These calculated values have been blurred a little, so none is exact.

The short answer is that the approximate r²SCAN top of the highest hop in which the guest moves for vacancy-mediated C diffusion on the O sublattice in bixbyite yttria (doubly negative) (remark: At the highest saddle the closed shell isn't the lowest electronic state) is 2.5 eV.
Going by approximate HSE06+SOC, the shift of the electron barrier for P_Si at the a-Pt0.50Si0.50/Si contact (plane 2, site 4, 4 Si neighbours, sample 2) should be about -0.53 eV.
The approximate r²SCAN functional places the segregation energy at the deepest site for O-doped Ag at 850 K at -0.64 eV.
With the approximate PBE0 functional, the transition level above valence band (+2/+1) for a H_i-N_O pair in tetragonal rutile tin dioxide works out to 0.83 eV.
This section concerns NaI(110) on a GdAlO3(100) substrate (remark: 4f levels left out), whose conduction offset (film less substrate) in approximate r²SCAN+rVV10 with HSE06 band edges is -0.55 eV.
Property: binding energy (positive if they attract) (Fermi level at the valence band's top); system: a Sb_Si-S_Si pair in diamond cubic silicon (Fd-3m); approximate HSE value: about -0.71 eV.
